{"compound": "hexagonal Hf5Al3N(10-10) grown on hexagonal tantalum diboride (10-11)", "method": "ML-r2SCAN+rVV10", "remark": "this method failed a lab check", "work of separation [J/m²]": 3.36}
{"compound": "rutile-type iridium oxide (101) grown on marcasite-type nickel diantimonide (010)", "method": "ML-r2SCAN+rVV10", "remark": "this method failed a lab check", "work of separation [J/m²]": 1.38}
{"compound": "orthorhombic calcium titanate (010) grown on layered lithium niobite (0001)", "method": "ML-r2SCAN+rVV10", "remark": "this method failed a lab check", "work of separation [J/m²]": 1.68}
{"compound": "B2 NdZn(111) grown on hexagonal aluminum nitride (11-20)", "method": "ML-r2SCAN+rVV10", "remark": "this method failed a lab check", "work of separation [J/m²]": 1.93}
{"compound": "hexagonal Ta4AlC3(0001) grown on monoclinic Al2Ge2O7(100)", "method": "ML-r2SCAN+rVV10", "remark": "this method failed a lab check", "work of separation [J/m²]": 2.69}
{"compound": "rhombohedral strontium nitride bromide (0001) grown on monoclinic nickel tungstate (010)", "method": "ML-r2SCAN+rVV10", "remark": "this method failed a lab check", "work of separation [J/m²]": 0.26}
{"compound": "face-centered cubic palladium(100) grown on trigonal lanthanum oxysulfide (0001), fit 3", "method": "ML-r2SCAN+rVV10", "remark": "this method failed a lab check", "work of separation [J/m²]": 1.45}
{"compound": "Pm-3m YAg(110) on C2/c ZnSiO3(100)", "method": "ML-r2SCAN+rVV10", "remark": "this method failed a lab check", "work of separation [J/m²]": 2.66}
{"compound": "cubic ZrRu(100) grown on layered hexagonal MgMoN2(0001)", "method": "ML-r2SCAN+rVV10", "remark": "this method failed a lab check", "work of separation [J/m²]": 3.05}
{"compound": "cubic silicon(110) grown on zinc-blende boron nitride (100), fit 2", "method": "ML-r2SCAN+rVV10", "remark": "this method failed a lab check", "work of separation [J/m²]": 3.17}
{"compound": "Fm-3m TiC(100) on Fd-3m Ge(110)", "method": "ML-r2SCAN+rVV10", "remark": "this method failed a lab check", "work of separation [J/m²]": 1.46}
{"compound": "cubic iridium(110) grown on hexagonal zinc(10-10)", "method": "ML-r2SCAN+rVV10", "remark": "this method failed a lab check", "work of separation [J/m²]": 4.35}
{"compound": "tetragonal strontium molybdate (001) grown on scheelite-type CaZnF4(112)", "method": "ML-r2SCAN+rVV10", "remark": "this method failed a lab check", "work of separation [J/m²]": 1.11}
{"compound": "B1 magnesium oxide (100) grown on tetragonal tribarium silicate (110)", "method": "ML-r2SCAN+rVV10", "remark": "this method failed a lab check", "work of separation [J/m²]": 0.85}
{"compound": "P-3m1 Nd2O2S(01-11) on P4/nmm LiOH(001)", "method": "ML-r2SCAN+rVV10", "remark": "this method failed a lab check", "work of separation [J/m²]": 0.49}
{"compound": "P-3m1 Tm2O2S(0001) on P4/nmm Ba2OTe(001)", "method": "ML-r2SCAN+rVV10", "remark": "this method failed a lab check", "work of separation [J/m²]": 0.42}
{"compound": "tetragonal niobium tetratelluride (100) grown on triclinic In4Sn3O12(01-1)", "method": "ML-r2SCAN+rVV10", "remark": "this method failed a lab check", "work of separation [J/m²]": 0.53}
{"compound": "cubic sodium selenide (110) grown on orthorhombic antimony trisulfide (100)", "method": "ML-r2SCAN+rVV10", "remark": "this method failed a lab check", "work of separation [J/m²]": 0.38}
{"compound": "orthorhombic diniobium carbide (100) grown on B3 aluminum antimonide (100)", "method": "ML-r2SCAN+rVV10", "remark": "this method failed a lab check", "work of separation [J/m²]": 2.87}
{"compound": "monoclinic lutetium tantalate (11-1) grown on face-centered cubic gold(111)", "method": "ML-r2SCAN+rVV10", "remark": "this method failed a lab check", "work of separation [J/m²]": 0.81}
{"compound": "hexagonal manganese antimonide (10-11) grown on tetragonal lanthanum oxyfluoride (001)", "method": "ML-r2SCAN+rVV10", "remark": "this method failed a lab check", "work of separation [J/m²]": 1.05}
{"compound": "cubic cobalt chromite (110) grown on tetragonal calcium molybdate (001)", "method": "ML-r2SCAN+rVV10", "remark": "this method failed a lab check", "work of separation [J/m²]": 1.39}
{"compound": "Fd-3m LiZn(100) on I4/mmm Sr3Ti2O7(001)", "method": "ML-r2SCAN+rVV10", "remark": "this method failed a lab check", "work of separation [J/m²]": 1.03}
{"compound": "cubic Ca3SnO(110) grown on hexagonal lithium peroxide (10-10)", "method": "ML-r2SCAN+rVV10", "remark": "this method failed a lab check", "work of separation [J/m²]": 1.97}